Machine-learning estimates, not calculations

Task: estimate the ML-estimated r2SCAN+rVV10 result for the BaTiO3 (110) (P4mm)/Bi2In4S9 (100) (P2_1/m) interface.
Answer: work of separation 0.79 J/m²

Q: What does ML-estimated r2SCAN+rVV10 give for the Ti4O5 (101) (I4/m)/Hf3Si2 (110) (P4/mbm) interface?
A: The work of separation is 3.75 J/m².

Q: What does ML-estimated r2SCAN+rVV10 give for the Pb (110) (Fm-3m)/Ni2B (110) (I4/mcm) interface?
A: The work of separation is 2.92 J/m².

Task: estimate the ML-estimated r2SCAN+rVV10 result for the Mo5Si3 (100) (I4/mcm)/CuAl2 (101) (I4/mcm) interface.
Answer: work of separation 3.82 J/m²